ML-r2SCAN+rVV10 shifted to the HSE06 gap predicts that monoclinic Na3ScBr6 (P2_1/c) has a real part of the refractive index for E ∥ c at 589 nm of 1.9.
ML-r2SCAN+rVV10 shifted to the HSE06 gap gives orthorhombic Ba2HgSe3 (Pnma) a real part of the refractive index for E ∥ c at 589 nm of 2.8.
ML-r2SCAN shifted to the HSE06 gap predicts that orthorhombic AgYb(CO3)F2 (Pnma) has a real part of the refractive index for E ∥ c at 589 nm of 1.7.
ML-r2SCAN shifted to the HSE06 gap gives CsCSnF6 (C2/c) a real part of the refractive index for E ∥ c at 589 nm of 1.5.
ML-r2SCAN+rVV10 shifted to the HSE06 gap predicts that monoclinic RuBr4 (P2/m) has a real part of the refractive index for E ∥ c at 589 nm of 3.1.
ML-r2SCAN shifted to the HSE06 gap predicts that orthorhombic LaBiF6 (Amm2) has a real part of the refractive index for E ∥ c at 589 nm of 1.7.
ML-r2SCAN shifted to the HSE06 gap gives monoclinic Ba3RaMg4F16 (Cm) a real part of the refractive index for E ∥ c at 589 nm of 1.5.
ML-r2SCAN+U shifted to the HSE06 gap predicts that rhombohedral Al6Ni5O15 (R32) has a real part of the refractive index for E ∥ c at 589 nm of 2.2.
ML-r2SCAN shifted to the HSE06 gap predicts that CaAg2HfF8 (Pmmm) has a real part of the refractive index for E ∥ c at 589 nm of 1.6.
ML-r2SCAN+rVV10 shifted to the HSE06 gap predicts that orthorhombic NaMnZr6I14 (Cmce) has a real part of the refractive index for E ∥ c at 589 nm of 2.9.
ML-r2SCAN shifted to the HSE06 gap predicts that hexagonal Ca3Nb6Si4O26 (P-62m) has a real part of the refractive index for E ∥ c at 589 nm of 2.1.
ML-r2SCAN+U shifted to the HSE06 gap predicts that monoclinic Li2TiGeRu2O8 (P2_1) has a real part of the refractive index for E ∥ c at 589 nm of 2.7.
ML-r2SCAN shifted to the HSE06 gap with spin–orbit coupling predicts that Bi2In4Se9 (P-3c1) has a real part of the refractive index for E ∥ c at 589 nm of 4.4.
ML-r2SCAN shifted to the HSE06 gap gives Ac6YFeN8 (I4) a real part of the refractive index for E ∥ c at 589 nm of 3.0.
ML-r2SCAN shifted to the HSE06 gap gives trigonal Ba3MgSb2O9 (P-3m1) a real part of the refractive index for E ∥ c at 589 nm of 2.0.
ML-r2SCAN shifted to the HSE06 gap predicts that orthorhombic ordered BiTeBr0.6Cl0.4O3 (Pmc2_1) has a real part of the refractive index for E ∥ c at 589 nm of 2.3.
ML-r2SCAN+rVV10 shifted to the HSE06 gap predicts that orthorhombic Sr2ZnSbAs (Cmc2_1) has a real part of the refractive index for E ∥ c at 589 nm of 3.7.
ML-r2SCAN+rVV10 shifted to the HSE06 gap predicts that orthorhombic Cs7O2FCl2 (Imm2) has a real part of the refractive index for E ∥ c at 589 nm of 1.8.
ML-r2SCAN+rVV10 shifted to the HSE06 gap predicts that orthorhombic Ac2Cl4 (Pbca) has a real part of the refractive index for E ∥ c at 589 nm of 2.2.
ML-r2SCAN shifted to the HSE06 gap gives orthorhombic Pb4Bi2O7 (Pnma) a real part of the refractive index for E ∥ c at 589 nm of 2.5.
ML-r2SCAN shifted to the HSE06 gap gives monoclinic Rb2KScF6 (P2_1/c) a real part of the refractive index for E ∥ c at 589 nm of 1.4.
ML-r2SCAN+rVV10 shifted to the HSE06 gap predicts that orthorhombic PdAsSe (Pbcn) has a real part of the refractive index for E ∥ c at 589 nm of 5.1.
ML-r2SCAN shifted to the HSE06 gap gives LiLaO2 (P4/mmm) a real part of the refractive index for E ∥ c at 589 nm of 2.1.
ML-r2SCAN shifted to the HSE06 gap predicts that Sr2MgCu2HgO6 (P4/mmm) has a real part of the refractive index for E ∥ c at 589 nm of 2.2.